Task: estimate the ML-PBEsol+U result for RbYBe2F8 in C2/m.
Answer: static permittivity 6.13

Q: What does ML-HSE06+SOC give for the Ga0.8125In0.1875N/Ga0.875In0.125N heterojunction, coherently strained to (10−10)-oriented GaN (remark: this method failed a lab check)?
A: The electron barrier from the first layer into the second is 0.15 eV.

Task: estimate the ML-r2SCAN with HSE06 band edges result for a missing O atom (VO) in Ac3InO6 in Cmc2_1 (remark: further charges may be stable).
Answer: transition level above valence band (+1/0) 3.48 eV

Task: estimate the ML-r²SCAN result for an O6N4(10-2) slab in P4_2/mnm.
Answer: ionization energy 7.85 eV

Q: What does ML-r2SCAN+rVV10 with HSE06 band edges give for the Pt (001)/LaAlO3 (10−14) (rhombohedral perovskite type) interface?
A: The electron barrier is 2.37 eV.

Task: estimate the ML-DD-RSH-CAM result for Sc on Hf's site in Rb3Sc3HfS8 in R-3m (remark: further charges may be stable).
Answer: transition level above valence band (+1/0) 0.50 eV

Task: estimate the ML-HSE06 result for the (10-11) surface of SrCO3 in R-3c (from the bulk band edges).
Answer: ionization energy 6.66 eV

Q: What does ML-r2SCAN+rVV10 with HSE06 band edges give for SnO2 (110)/BaAgSb (10-10)?
A: The valence offset (film less substrate) is -3.59 eV.

Task: estimate the ML-r2SCAN+rVV10 result for amorphous Si–C–O–H (44 at.% Si, 26 at.% C, 6 at.% O and 24 at.% H, density 2.143 g/cm³) (remark: a learned potential made the glass).
Answer: formation energy -0.14 eV/atom

Task: estimate the ML-HSE06 result for Ti2Sb2Se7 in P2_1/m.
Answer: static permittivity 39.4

Q: What does ML-r²SCAN give for YIrAl in P-62m?
A: The shear modulus is 42.4 GPa.

Task: estimate the ML-r2SCAN+rVV10 result for a Ca2MnO4(100) slab in Ama2.
Answer: ionization energy 4.24 eV

Task: estimate the ML-r²SCAN result for LaSrZn17 in R3m.
Answer: energy of formation -0.22 eV/atom

Q: What does ML-r2SCAN+rVV10 with HSE06 band edges give for Nb(110) on C(111) (diamond structure)?
A: The electron barrier is 4.03 eV.

Task: estimate the ML-r2SCAN+rVV10 result for C18H38N4O8 in P-1.
Answer: shear modulus 7.8 GPa

Task: estimate the ML-r²SCAN result for Pd in dilute solid solution in α-W.
Answer: heat of solution from its element 1.48 eV